Estimates, from a fitted model

Table. ML-estimated room-temperature thermal conductivity [W/(m K)].
KMo2O8Y is 3.06
TiCoS is 7.3
AgScF4 is 1.50
Cs3Sb2I6Cl3 is 0.276
Rb4SnCl6 is 0.462
Na3NbTe4 [P-421c] is 0.74
K1.8Rb0.2ZnSi4O10 is 1.92
Cu3BiSe3 [Pnma] is 0.465